Approximate values: calculated results with some random noise added.

Result for the In0.5Ga0.5As/InP(001) heterojunction with an interfacial F interstitial (impurity sheet density 1.43×10¹⁴ cm⁻²), approximate r²SCAN level, impurity segregation energy (interface minus bulk In0.5Ga0.5As): -0.22 eV.
The predicted segregation energy per point defect for the C-doped Mo Σ11(332) GB (interstitial site 1), using approximate LDA (VASP, on a learned potential's structure, mesh ang: 32), is about -1.95 eV.
The predicted three-dimensional migration energy for Sn migration by the interstitial mechanism in GaSb (F-43m, zinc-blende, charge +2), using approximate r²SCAN, is 1.38 eV.
In approximate r²SCAN, the upper limit on E_mig for 3D diffusion associated with diffusion of interstitial Ru in aluminum nitride (charge state +2) is about 4.0 eV.
The metastable (-1/-2) charge transition level below the CBM that approximate HSE assigns to the V_La-Ca_La complex in rhombohedral LAO is 4.12 eV.
When the O_i defect in monoclinic hafnia (P21/c, monoclinic) is treated with approximate HSE, the (+2/+1) charge transition level above the VBM is about 0.71 eV.
The association energy (isolated defects minus complex) for Fermi level at the host's own trapped hole's level obtained with approximate HSE for Si on Ga's site next to Zn on Ga's site in β-Ga2O3 (C2/m) is -0.10 eV.
With approximate r²SCAN (VASP, on a learned potential's structure, cutoff ev: 450, mesh ang: 32, semicore: True), the segregation energy per point defect for a Σ27(552) grain boundary in Mo with substitutional S at the tight site is about -2.3 eV.
The approximate HSE association energy (isolated defects minus complex) for neutral defects for the B_Si-Au_Si complex in silicon is about -0.03 eV.
Approximate r²SCAN+rVV10 with HSE06 band edges predicts the VBO (Sr3SiO5 − HfO2) for Sr3SiO5(101) [P4/ncc] on top of HfO2(111) [Fm-3m] to be 0.4 eV.
In approximate r²SCAN, the (+1/-1) charge transition level above the VBM associated with the Cl_O defect in copper(I) oxide (Pn-3m, cubic) (remark: the host may rearrange around Cl_O(-1)) is about 0.2 eV.
Approximate r²SCAN puts the band offset shift (In0.5Ga0.5As − InP) for N substituting for As or P at the In0.5Ga0.5As/InP(001) interface (impurity sheet density 1.43×10¹⁴ cm⁻²) at -0.01 eV.
